Properties predicted by machine learning for materials that may not exist (not first-principles results):

InxGa1−xAs (x = 0.875)/GaAs1−xSbx (x = 0.3125) on GaAs(001) by ML-HSE06+SOC (remark: this method failed a lab check) => hole barrier from the first layer into the second -0.2 eV
InxGa1−xAs (x = 0.875)/AlAs1−xSbx (x = 0.3125) on InP(110) by ML-HSE06+SOC (remark: this method failed a lab check) => hole barrier from the first layer into the second 0.3 eV
In0.3125Al0.6875As0.0625P0.9375/InxAl1−xP (x = 0.5) on In0.25Ga0.75As(001) by ML-HSE06+SOC (remark: this method failed a lab check) => hole barrier from the first layer into the second 0.0 eV
AlAs0.125P0.8125Sb0.0625/CdxMg1−xS (x = 0.125) on Hg0.125Mg0.875S(001) by ML-HSE06+SOC (remark: this method failed a lab check) => hole barrier from the first layer into the second 1.9 eV